Predictions of a model fitted to DFT for materials that may not exist

BaNaMg₄B₂Ir₄ (P4/mmm, #123) by ML-DFT-r2SCAN -> cohesive energy Ec including the spin-orbit interaction 4.45 eV/atom
C₁₃H₁₆BNO₂ (C2/c, #15) by ML-DFT-r2SCAN -> cohesive energy Ec including the spin-orbit interaction 4.86 eV/atom
Ba₁₂Ag₄PdAu (P4/nmm, #129) by ML-DFT-r2SCAN -> cohesive energy Ec including the spin-orbit interaction 2.69 eV/atom
KTcF₅ (C2/c, #15) by ML-r2SCAN+rVV10 -> cohesive energy Ec including the spin-orbit interaction 4.41 eV/atom
Fe₂CoSn₂Pd (I4/mmm, #139) by ML-DFT-r2SCAN -> cohesive energy Ec including the spin-orbit interaction 4.04 eV/atom
SrMg2Au2Ga2 (R-3m) by ML-DFT-r2SCAN -> cohesive energy Ec including the spin-orbit interaction 3.14 eV/atom
ScPt₁₀Bi (Pmmm, #47) by ML-DFT-r2SCAN -> cohesive energy Ec including the spin-orbit interaction 5.11 eV/atom
La₉Gd₂Ni₁₃Pt₉ (Pbam, #55) by ML-DFT-r2SCAN -> cohesive energy Ec including the spin-orbit interaction 5.25 eV/atom
InTaSn (P4/nmm) by ML-DFT-r2SCAN -> cohesive energy Ec including the spin-orbit interaction 4.18 eV/atom
WAu₆Sn (P4/mmm, #123) by ML-DFT-r2SCAN -> cohesive energy Ec including the spin-orbit interaction 3.82 eV/atom
Ca₂Ir₂Si₂B (C2/m, #12) by ML-DFT-r2SCAN -> cohesive energy Ec including the spin-orbit interaction 5.47 eV/atom
Ca3Re2Si2Cl2O13 (I41/a) by ML-DFT-r2SCAN -> cohesive energy Ec including the spin-orbit interaction 5.85 eV/atom